compound  space group  system  theory  remark  result
TmTaSb (111)  No. 129  -  ML-r2SCAN meta-GGA  -  E_vac − EF 3.81 eV
ordered SrTe0.5Se2.5  No. 8  -  ML-r²SCAN+rVV10  without LO-TO splitting  top zone-centre optical mode 224 cm^-1
C12H8Br2O4S2  No. 15  Li substitutional on Br, in the growth that favours it most  ML-r²SCAN with HSE06 band edges  further charges may be stable  midgap formation energy 1.96 eV
Li5Ta24Se49  No. 156  -  ML-r²SCAN+rVV10  -  estimated VBM–CBM gap 0.00 eV
Ag2SnH3F3  No. 45  -  ML-r²SCAN+rVV10  without LO-TO splitting  top zone-centre optical mode 2452 cm^-1
tetragonal tantalum dioxide (100)/monoclinic gallium oxide (100) contact  -  -  ML-r²SCAN+rVV10 with HSE06 band edges  this method failed a lab check  ΦBn -0.02 eV
amorphous SiO2/HfO2 with a mixed-oxide dipole layer (75% Mg, 25% Ta)  -  -  ML-r2SCAN meta-GGA  a learned potential made the glass; this method failed a lab check; the HfO2 is largely crystalline  threshold voltage shift ΔVth -0.256 V
Fe3ZnN  No. 221  (Fe_N + N_Fe) defect complex, charge: 0  ML-r2SCAN meta-GGA  -  swap energy ΔE_swap for two nearby atoms 5.87 eV
ordered CoSb0.5As0.5  No. 59  -  ML-r2SCAN meta-GGA  -  intraband plasma frequency 3.68 eV
NaLiBaGeS4  No. 82  -  ML-r2SCAN meta-GGA  without LO-TO splitting  top zone-centre optical mode 398 cm^-1
BiAlCrO6  No. 102  -  ML-HSE06 hybrid DFT  -  estimated VBM–CBM gap 1.92 eV
Sr4Co3Sn4Hg  No. 6  -  ML-r2SCAN meta-GGA  -  G-modulus 26.3 GPa
Al2AsP  I-42d  (100) surface  ML-r2SCAN meta-GGA  -  ionization potential (IP) 5.73 eV
Ba3YAlS6  R-3c  (11-20) surface, from the bulk band edges  ML-HSE06 hybrid DFT  -  ionization potential (IP) 4.37 eV
amorphous SiO2/HfO2 with a mixed-oxide dipole layer (75% Li, 25% Ga)  -  -  ML-r2SCAN meta-GGA  a learned potential made the glass; this method failed a lab check; the HfO2 is largely crystalline  threshold voltage shift ΔVth -0.702 V
I-42d CaGeN2(110) on F-43m BAs(110)  -  -  ML-r²SCAN+rVV10  this method failed a lab check  W_sep 1.49 J m-2
KZnB3O6  P-1  at 300 K  ML-r2SCAN meta-GGA  -  isotopically pure lattice thermal conductivity 1.93 W m-1 K-1
Ta7S12 (31-1)  No. 12  -  ML-r2SCAN meta-GGA  -  E_surf 0.54 J m-2
MgGd2O4  No. 227  -  ML-PBEsol+U  without LO-TO splitting  top zone-centre optical mode 563 cm^-1
polar orthorhombic ZrO2  -  interstitial Ru  an ML model of the study of a defect (r²SCAN, against HSE06's band edges)  further charges may be stable  defect formation enthalpy at mid-gap EF under the growth conditions most favourable to the defect 4.51 eV
LaPrEr2Fe2Cl20  No. 8  -  ML-r²SCAN+U and HSE06  -  ε(0) 7.7
SnFeO(BO3)  No. 62  -  ML-HSE06 hybrid DFT  -  estimated VBM–CBM gap 2.21 eV
Hf3Mn2V3O18  No. 19  -  ML-r2SCAN meta-GGA  -  estimated VBM–CBM gap 1.59 eV
Sc3AlS3O3  No. 9  -  ML-r2SCAN meta-GGA  without LO-TO splitting  top zone-centre optical mode 704 cm^-1